{"compound": "Al2 Ga1 Sb3", "space_group": "Cc", "method": "ML-r2SCAN", "remark": "without LO-TO splitting", "highest zone-center phonon [cm-1]": 323}